{"compound": "Li₄BaAs₂(112̄3) surface", "space_group": "#166", "method": "ML-r²SCAN+rVV10", "surface formation energy [J m⁻²]": 0.65}
{"compound": "Ag₂SbScSe₄", "space_group": "#74", "method": "ML-r2SCAN", "B0 [GPa]": 66}
{"compound": "ScMn₆P₄(202̄1) surface", "space_group": "#187", "method": "ML-r2SCAN", "electron work function [eV]": 4.00}
{"compound": "CuAuF₅(011̄) surface", "space_group": "#2", "system": "from the bulk band edges", "method": "ML-r2SCAN", "ionization potential [eV]": 7.84}
{"compound": "nickel monoaluminide (110)/lithium metasilicate (100) (lithium metasilicate type)", "method": "ML-r²SCAN+rVV10 with HSE06 band edges", "Schottky barrier height for electrons [eV]": 3.24}
{"compound": "rock-salt magnesium oxide (100) with an orthorhombic calcium zirconate (100) overlayer, coincidence cell 2", "method": "ML-r²SCAN+rVV10 with HSE06 band edges", "Ev(film) - Ev(substrate) [eV]": -0.69}
{"compound": "Ba₃PtSb₂(021) surface", "space_group": "#62", "method": "ML-r²SCAN+rVV10", "surface formation energy [J m⁻²]": 0.64}
{"compound": "Ta₂Ti₂MnZn₂Re(331) surface", "space_group": "#225", "method": "ML-r2SCAN", "COOH adsorption energy (r2SCAN) [eV]": -2.81}